Learned estimates of DFT results for real and hypothetical materials (not simulated directly)

ML-r2SCAN with hybrid band edges run on Ge with a Mg2Y2Se5 overlayer (remark: a learned potential made the glass; this method failed a lab check) finished: conduction band offset (insulator relative to the semiconductor) = 1.81 eV
ML-r2SCAN with hybrid band edges run on monolayer MoTe2 with a Hf0.9Mg0.1O1.38N0.35 overlayer (remark: a learned potential made the glass; this method failed a lab check) finished: conduction band offset (insulator relative to the semiconductor) = 1.75 eV